Estimates, from a fitted model

# ML-estimated formation enthalpy [eV/atom]
ScBr$_{3}$ | -2.0
CaZn$_{13}$ | -0.16
NdBe$_{12}$ | -0.16
cubic YNi$_{2}$O (#225) | -1.4
Li$_{0.5}$Na$_{0.5}$F | -3.1
VCo$_{2}$ | -0.14
ErFO | -4.2
Na$_{2}$Cl$_{2}$O$_{7}$ | -0.75